Estimated by a model fitted to DFT

compound	functional	remark	work of separation (WoS) [J m⁻²]
F-43m AlSb(100) with a P6/mmm TiB2(10-12) overlayer	ML-r²SCAN+rVV10	this method failed a lab check: work of separation	2.61
Pm-3m TiIr3(110) with a Pm-3n Nb3Au(100) overlayer	ML-r²SCAN+rVV10	-	5.76
Pbam Pb3O4(100) with a Fd-3m ScNi2(100) overlayer	ML-r²SCAN+rVV10	this method failed a lab check: work of separation	3.85
Fm-3m YP(100) with a Pm-3m HoMg(110) overlayer	ML-r²SCAN+rVV10	-	1.49
Imma BaAg2(011) on Immm RbO(001)	ML-r²SCAN+rVV10	this method failed a lab check: work of separation	0.26
I4/m Ti5Se4(110) with a P-3m1 Ti2O(01-11) overlayer	ML-r²SCAN+rVV10	-	1.78
Fm-3m Pt(111) with a Fd-3m Fe3O4(100) overlayer	ML-r²SCAN+rVV10	-	2.78
I-42m Cu2HgGeS4(110) with a Fd-3m Bi2Sn2O7(110) overlayer	ML-r²SCAN+rVV10	-	0.54
I4/mmm Ba2SnO4(001) with a Fm-3m LaBi(100) overlayer	ML-r²SCAN+rVV10	this method failed a lab check: work of separation	0.58
Cmc2_1 Ag2GeS3(100) with a P6_3/mmc Zr2N2S(0001) overlayer	ML-r²SCAN+rVV10	-	0.55
P-3m1 Ag2F(10-10) with a Fm-3m VN(100) overlayer	ML-r²SCAN+rVV10	-	1.81
I4/mmm TiGa3(001) with a Fd-3m Bi2Ir2O7(100) overlayer	ML-r²SCAN+rVV10	-	2.86
I4_1/a CaWO4(001) with a P-3m1 La2O3(01-11) overlayer	ML-r²SCAN+rVV10	-	1.06
Pnma Ca2Si(001) with a R-3m CuFeO2(01-12) overlayer	ML-r²SCAN+rVV10	-	1.41
Pnma PtSi(101) on Fm-3m Pd(100)	ML-r²SCAN+rVV10	-	3.66
P6_3/mmc Sm(0001) with a P-6m2 MoP(10-10) overlayer	ML-r²SCAN+rVV10	-	3.45